Approximate values: calculated results with some random noise added.

We consider the Si<sub>0.5</sub>Ge<sub>0.5</sub>/Ge(001) heterojunction with an interfacial Ge or Si atom replaced by As (1.55 × 10¹⁴ atoms per square centimeter) (remark: the alloy is an ordered stand-in), for which the approximate HSE06 hybrid DFT segregation energy (from the interior of Ge) is -0.11 eV.
Property: segregation energy (from the interior of GaN); system: Mg incorporated on Ga or In sites at the In<sub>0.25</sub>Ga<sub>0.75</sub>N/GaN(0001) heterojunction interface (2.85 × 10¹⁴ atoms per square centimeter); approximate r2SCAN meta-GGA value: about -0.1 eV.
If approximate r2SCAN meta-GGA is used for Bi incorporated on As or P sites at the In<sub>0.5</sub>Ga<sub>0.5</sub>As/InP(001) heterojunction interface (1.43 × 10¹⁴ atoms per square centimeter), the resulting segregation energy (from the interior of In0.5Ga0.5As) is about 0.06 eV.
Turning to Sb incorporated on As or P sites at the In<sub>0.5</sub>Al<sub>0.5</sub>As/InP(001) heterojunction interface (1.43 × 10¹⁴ atoms per square centimeter), the approximate HSE06 hybrid DFT segregation energy (from the interior of In0.5Al0.5As) amounts to about -0.1 eV.
The entry for interstitial Cl at the Ge/Si<sub>0.25</sub>Ge<sub>0.75</sub>(001) interface (0.79 × 10¹⁴ atoms per square centimeter) (remark: another sort of site lies lower; the alloy is an ordered stand-in) records the approximate r2SCAN meta-GGA segregation energy (from the interior of Ge) as -0.2 eV.
System: Ga in place of Ge or Si at the interface of Si0.5Ge0.5 on Si(001) (0.84×10¹⁴ per cm²) (remark: the alloy is an ordered stand-in); functional: approximate r2SCAN meta-GGA; segregation energy (from the interior of Si0.5Ge0.5): about 0.09 eV.
In the case of S substituting for N at the In<sub>0.25</sub>Ga<sub>0.75</sub>N/GaN(0001) heterointerface (2.85 × 10¹⁴ atoms per square centimeter), the segregation energy (from the interior of In0.25Ga0.75N) from approximate HSE06 hybrid DFT is -0.1 eV.
